1. CaHGaO₄·2H₂O (Cc, monoclinic): ML-r2SCAN and r2SCAN+rVV10 static relative permittivity 6.7